Estimated by a model fitted to DFT

| Crystal | Functional | Remark | Result |
|---|---|---|---|
| Td-TaIrTe4(001)/rhombohedral Sb2Te2Se(0001) | ML-predicted r2SCAN+rVV10 | this method failed a lab check: work of separation | separation work 0.27 J/m^2 |
| hexagonal NbN(10-11)/cubic NaCl(100) | ML-predicted r2SCAN+rVV10 | this method failed a lab check: work of separation | separation work 0.96 J/m^2 |
| P-3m1 TiSe2(0001) on Fm-3m ZrB12(110) | ML-predicted r2SCAN+rVV10 | - | separation work 1.11 J/m^2 |
| P21/m TaSe3(10-1) on Cmcm TaB(010) | ML-predicted r2SCAN+rVV10 | - | separation work 2.53 J/m^2 |
| tetragonal YSi2(001)/bcc V(100) | ML-predicted r2SCAN+rVV10 | - | separation work 4.03 J/m^2 |
| hexagonal NbAu2(10-10)/marcasite-type NiSb2(010) | ML-predicted r2SCAN+rVV10 | - | separation work 2.82 J/m^2 |
| hexagonal PtSn(10-10)/cubic Ge(100) | ML-predicted r2SCAN+rVV10 | this method failed a lab check: work of separation | separation work 1.89 J/m^2 |
| tetragonal Y2BiO2(101)/cubic ZrRh3(100) | ML-predicted r2SCAN+rVV10 | - | separation work 2.07 J/m^2 |
| cubic PdCu3(100)/rhombohedral BaTiF6(10-10) | ML-predicted r2SCAN+rVV10 | this method failed a lab check: work of separation | separation work 0.36 J/m^2 |
| Heusler Co2FeSi(111)/bcc Li(100) | ML-predicted r2SCAN+rVV10 | - | separation work 2.72 J/m^2 |
| fcc Pd(100)/tetragonal BaNb4O6(100) | ML-predicted r2SCAN+rVV10 | - | separation work 3.51 J/m^2 |
| P-3m1 Ta2C(0001) on Cmcm Y3Ge4(001) | ML-predicted r2SCAN+rVV10 | - | separation work 3.63 J/m^2 |
| P63/mmc Zr(10-10) on Cmcm ZrSi2(001) | ML-predicted r2SCAN+rVV10 | - | separation work 3.43 J/m^2 |
| W(110) on Li2O(110) (antifluorite structure) | ML-predicted r2SCAN+rVV10 | this method failed a lab check: a work of adhesion's change between two substrates | ideal work of separation (W_sep) 1.62 J/m^2 |
| orthorhombic La2TiO5(100)/rhombohedral SmSI(0001) | ML-predicted r2SCAN+rVV10 | - | separation work 0.45 J/m^2 |
| cubic YSb(100)/orthorhombic GeAsSe(001) | ML-predicted r2SCAN+rVV10 | this method failed a lab check: work of separation | separation work 0.37 J/m^2 |
| Cmcm CaTi2O4(010) on Cmcm NiB(010) | ML-predicted r2SCAN+rVV10 | - | separation work 2.2 J/m^2 |
| cubic LuPd(110)/tetragonal Ni2B(101) | ML-predicted r2SCAN+rVV10 | - | separation work 3.95 J/m^2 |
| cubic Ta3Al2C(100)/cubic CaTe(100) | ML-predicted r2SCAN+rVV10 | this method failed a lab check: work of separation | separation work 1.19 J/m^2 |
| Pm-3m MgAg(111) on P42/mnm SnO2(100) | ML-predicted r2SCAN+rVV10 | this method failed a lab check: work of separation | separation work 2.06 J/m^2 |
| orthorhombic Nb2C(100)/2H-AgAlO2(11-20) | ML-predicted r2SCAN+rVV10 | this method failed a lab check: work of separation | separation work 3.13 J/m^2 |
| orthorhombic Ni3B(010)/fcc Cu(100) | ML-predicted r2SCAN+rVV10 | - | separation work 4.21 J/m^2 |
| hcp Os(0001)/rock-salt NdTe(100) | ML-predicted r2SCAN+rVV10 | - | separation work 2.5 J/m^2 |
| Pd(111)/MnP-structured NiSi(111) | ML-predicted r2SCAN+rVV10 | this method has passed no lab check, and failed one on pairs that react | ideal work of separation (W_sep) 4.04 J/m^2 |
| hexagonal C(0001)/cubic Pd13Te3(111) | ML-predicted r2SCAN+rVV10 | - | separation work 0.78 J/m^2 |
| hexagonal K3P(0001)/cubic Mg2Sn(111) | ML-predicted r2SCAN+rVV10 | - | separation work 0.72 J/m^2 |
| Pm-3m BaZrO3(100) on I-42m Cu2CdSiTe4(001) | ML-predicted r2SCAN+rVV10 | - | separation work 0.83 J/m^2 |
| tetragonal Bi2O2Te(101)/tetragonal SrAu2O4(110) | ML-predicted r2SCAN+rVV10 | - | separation work 1.68 J/m^2 |
| cubic AgSbF6(100)/orthorhombic BaCl2(100) | ML-predicted r2SCAN+rVV10 | - | separation work 0.45 J/m^2 |
| cubic Ni3Ge(111)/trigonal BaMg2Bi2(0001) | ML-predicted r2SCAN+rVV10 | this method failed a lab check: work of separation | separation work 1.93 J/m^2 |
| tetragonal AgLaOS(001)/tetragonal Pb2ZrTiO6(100) [perovskite (110)] | ML-predicted r2SCAN+rVV10 | - | separation work 0.97 J/m^2 |
| orthorhombic PtGe2(110)/fcc Th(110) | ML-predicted r2SCAN+rVV10 | - | separation work 3.18 J/m^2 |